Estimates, from a fitted model

Columns: ML-estimated resistivity [μΩ cm]; ML-estimated bulk modulus [GPa]; ML-estimated Debye temperature θ_D [K]; ML-estimated temperature of fusion [K]; ML-estimated highest phonon frequency [cm⁻¹]
NaErSn: 109 47.7 245 1385 189
HoHf₃Au: 62 105 216 1859 194
LuSb₂Os₃: 137 184 255 2087 236
B₂Co: 37.3 255 801 1745 888
V₂Cr₃Ge₃: 315 131 469 1514 321
ZnRhO₂: 21.5 170 391 1670 624
Fe₂Ge: 129 155 362 1242 299
YbPr₄As₂: 175 53 197 1551 190
NbCrSi: 129 196 509 2180 452
Cd13Cu: 10.9 55 178 570 140
Ti0.49V0.51S: 137 118 483 2017 398
HoSbAu: 82 83 220 1651 164
Sr₇Cu₄₄Al₂₃: 18.6 96 370 1246 352
LuCo₂Pt₂: 36.5 168 251 1757 262
Sr₂Zn₃Ag₉As₇ (space group P6̄): 79 69 218 1132 213
Sc₃Ir₄Sn₁₃: 78 106 261 1364 234